These notes report only estimates from a machine-learned model of what the named methods would give, not calculations or measurements. Some random noise has been added.

At the ML-estimated r2SCAN level, the dopant segregation energy for the Mg-on-Si substitution at the interface of HfN on Si(001) (remark: an idealized interface) is -3.0 eV.
The defect-defect binding energy that ML-estimated HSE06 assigns to the nearest-neighbour pair of Se occupying one O site and a single Sb atom replacing O in θ-Al2O3 (remark: all defects neutral) is -1.07 eV.
Q: What is the ML-estimated r2SCAN dopant segregation energy (best interface site relative to the semiconductor interior, negative if the interface is preferred) for an extra Cu atom between lattice sites at the Ta2Co/Si(001) interface (remark: an idealized interface)? A: about -1.54 eV.
The ML-estimated r2SCAN value of the solute segregation energy (energy with the dopant at its preferred interface site less that with it in the semiconductor) for the Nb3Rh/Si(001) heterointerface hosting an interstitial B atom (remark: an idealized interface) is -2.36 eV.
When one Hf atom in an interstitial position at the buried interface of ScSb-covered Ge(001) (remark: an idealized interface) is treated with ML-estimated r2SCAN, the segregation energy (minimum dopant energy over interface sites minus its energy within the semiconductor) is about -2.64 eV.
When the Al_i defect with the Sb_O substitutional defect as its nearest neighbour in ZrSiO4 (I41/amd) is treated with ML-estimated HSE06, the binding energy (cost of moving the two defects far apart, all species neutral) is about 3.1 eV.
If ML-estimated HSE06 is used for the 1NN complex of the W_Ga substitutional defect with an interstitial Zn atom in GaSb (F-43m), the resulting binding energy (energy released when two neutral defects form a neutral pair) is about 1.55 eV.
Result for an overlayer of In(101) on lithium niobate-type LiNbO3(11-20) with 11.6 atoms of B per square nanometre at the buried interface (remark: not checked against measurements), ML-estimated r2SCAN level, relaxed separation work: about 0.4 J/m².
When the B_Si substitutional defect where YB12 meets Si(110) (remark: an idealized interface) is treated with ML-estimated r2SCAN, the bulk-to-interface transfer energy (dopant energy at the best interface site minus that in the semiconductor) is about -0.5 eV.
For the interfacial segregation energy (energy at the preferred interface site, taking the semiconductor interior as zero) of Rh2Ge (Co2Si type) on SiGe(001) with the Zr_i defect at the interface (remark: an idealized interface), ML-estimated r2SCAN yields -2.3 eV.
For an interface holding B at a dose of 8.0e14 cm^-2 between W(110) and Si-ended FeSi-type CoSi(111) (remark: not checked against measurements), ML-estimated r2SCAN gives the relaxed interfacial work of separation as 4.13 J/m².
